Values estimated by a neural network for materials that may not exist (not first-principles results).

ML-HSE run on Sc2YNdO6 (#105) finished: static dielectric constant = 27.4
ML-r2SCAN and r2SCAN+rVV10 run on MgC4N2H4Cl2 (#12) finished: static dielectric constant = 4.23
ML-r2SCAN+U and HSE06 run on copper metagermanate (CuGeO3) (#15) finished: static dielectric constant = 8.0
ML-r2SCAN, with HSE06's ε∞ run on Ca2Nb3O8 (P1) finished: static dielectric constant = 20.0
ML-PBEsol+U run on Rb2Sr2FeNb3O12 (R3m) finished: static dielectric constant = 160
ML-r²SCAN run on CaMgO2 (#166) finished: static dielectric constant = 14.1
ML-r2SCAN0 run on Rb2KBa2Mo2O8(AsO4) (P-1) finished: static dielectric constant = 7.8
ML-r²SCAN run on ZnN2H4 (#14) finished: static dielectric constant = 4.96